Surrogate-model predictions

{"formula": "P63/mmc La(0001) on P-3m1 TiTe2(0001)", "xc": "ML-predicted r2SCAN+rVV10", "work of separation per unit area [J/m^2]": 2.1}
{"formula": "P21/m TaS3(10-1) on Pbam Y4C5(010)", "xc": "ML-predicted r2SCAN+rVV10", "work of separation per unit area [J/m^2]": 2}
{"formula": "Pt(111) on BaO-ended BaSnO3(001) (cubic perovskite structure)", "xc": "ML-predicted r2SCAN+rVV10", "remark": "this method failed a lab check: a work of adhesion's change between two substrates", "interface separation energy [J/m^2]": 0.9}
{"formula": "Pm3̄m LaSn₃ (100)/Pnma NiSi (001)", "xc": "ML-predicted r2SCAN+rVV10", "work of separation per unit area [J/m^2]": 2.1}
{"formula": "Pm3̄m TbHg (110)/Fd3̄m ZnAl₂S₄ (110)", "xc": "ML-predicted r2SCAN+rVV10", "remark": "this method failed a lab check: work of separation", "work of separation per unit area [J/m^2]": 1.7}
{"formula": "film of W (110) on fluorite-type BaF₂ (111)", "xc": "ML-predicted r2SCAN+rVV10", "remark": "this method failed a lab check: a work of adhesion's change between two substrates", "interface separation energy [J/m^2]": 0.7}
{"formula": "Pnma LaFeO₃ (100)/Pnma CaZrO₃ (100)", "xc": "ML-predicted r2SCAN+rVV10", "work of separation per unit area [J/m^2]": 3}
{"formula": "film of Tl (0001) on orthorhombic perovskite-type LaGaO₃ (100)", "xc": "ML-predicted r2SCAN+rVV10", "remark": "this method failed a lab check: a work of adhesion's change between two substrates", "interface separation energy [J/m^2]": 0.6}
{"formula": "Pnma HfSi (210)/R3̄c NdAlO₃ (011̄2)", "xc": "ML-predicted r2SCAN+rVV10", "remark": "this method failed a lab check: work of separation", "work of separation per unit area [J/m^2]": 1.7}
{"formula": "P6₃/mcm Hf₅Al₃N (101̄0)/Pnma YScO₃ (001)", "xc": "ML-predicted r2SCAN+rVV10", "remark": "this method failed a lab check: work of separation", "work of separation per unit area [J/m^2]": 2}
{"formula": "Fm-3m Al(110) on Fm-3m Au(111)", "xc": "ML-predicted r2SCAN+rVV10", "work of separation per unit area [J/m^2]": 2.5}
{"formula": "Cmcm CrB (111)/R3̄m CdCN₂ (011̄2)", "xc": "ML-predicted r2SCAN+rVV10", "remark": "this method failed a lab check: work of separation", "work of separation per unit area [J/m^2]": 1}
{"formula": "P3̄m1 Sc₂C (0001)/Fm3̄m Pd (100)", "xc": "ML-predicted r2SCAN+rVV10", "work of separation per unit area [J/m^2]": 4.9}
{"formula": "P6₃mc MoN (112̄0)/Fm3̄m K₂Te (111)", "xc": "ML-predicted r2SCAN+rVV10", "remark": "this method failed a lab check: work of separation", "work of separation per unit area [J/m^2]": 1.1}
{"formula": "Fm3̄m Pb (100)/I4/mmm Th₂N₂Te (101)", "xc": "ML-predicted r2SCAN+rVV10", "remark": "this method failed a lab check: work of separation", "work of separation per unit area [J/m^2]": 0.7}
{"formula": "P3̄1m InSiTe₃ (0001)/P3̄m1 Hf₂N₂S (0001)", "xc": "ML-predicted r2SCAN+rVV10", "work of separation per unit area [J/m^2]": 0.4}